# ML estimates for real and hypothetical materials

compound; space group; theory; zero point energy [meV/atom]
NaZn2Si3IO12; R-3m; ML-DFT (r2SCAN); 84